Approximate values from a learned model for materials that may not exist (not calculations).

Gd3AgO6 in P-1, #2; ML-r2SCAN (remark: without LO-TO splitting); maximum zone-center phonon frequency (no LO-TO splitting) 605 cm^-1